Machine-learning estimates, not calculations

Within ML-predicted HSE06, the Mo interstitial in the +2 charge state in InP (zinc-blende) is found to have a diffusion barrier of 1.3 eV.
Within ML-r2SCAN, As_O–V_O pair [+1] in La2O3 (hexagonal) is found to have a diffusion barrier of 1.73 eV.
As on O moving with a neighbouring V_O [+1] in LiTaO3 (rhombohedral) was studied in ML-r2SCAN, where its kinetic barrier to long-range diffusion equals 2.39 eV.
Within ML-predicted HSE06, the +1 state of Cr_Si–V_Si pair in Si (diamond-cubic) is found to have a rate-limiting migration barrier of 1.57 eV.
Within estimated HSE06, S in interstitial configuration in the -2 charge state in quartz-type GeO2 is found to have a rate-limiting migration barrier of 0.54 eV.
Within ML-r2SCAN, interstitial P diffusion in ZnSe (F-43m) (zinc-blende, charge +1) is found to have a migration energy of 0.72 eV.
Within surrogate r2SCAN, W_Al with a neighbouring V_Al [0] in zinc-blende AlAs is found to have a migration barrier of 2.18 eV.
Sc on the Si site paired with a Si vacancy [-3] in SiC (P63mc) (4H) was studied in estimated r2SCAN, where its activation energy for migration equals 3.59 eV.
Migration of interstitial I in ZrSiO4 (I41/amd) (zircon-type, charge -1) was studied in ML-predicted HSE06, where its hopping barrier for long-range diffusion equals 0.24 eV.
Within surrogate r²SCAN, interstitial vanadium diffusion in β-gallium oxide (No. 12) (2+ charge state) is found to have a migration barrier of 0.82 eV.
Within estimated r2SCAN, the 0 state of Sb atom at an interstitial site in SiO2 (P3221) (α-quartz) is found to have a migration barrier of 0.7 eV.
Within surrogate HSE06, migration of interstitial N in YF3 (Pnma) (orthorhombic, charge +1) is found to have a rate-limiting migration barrier of 1.23 eV.